ML-HSE predicts that triclinic Ag16 K16 O47 Se1 Te16 (space group P1) has an estimated band gap of 3.21 eV.